Estimates, from a fitted model

hexagonal Cr0.97Mg0.03 (No. 194) is characterized by an ML-estimated Debye temperature of 548 kelvin.
Panel (b): Mg2SiGeP4, room-temperature ML-estimated thermal conductivity k 18.3 W m⁻¹ K⁻¹.
The ML-estimated heat of formation of SiMn2 is -0.30 eV/atom (room temperature).
We take the ML-estimated band gap of Na4Mg(HgS3)2 to be 2.43 electron volts.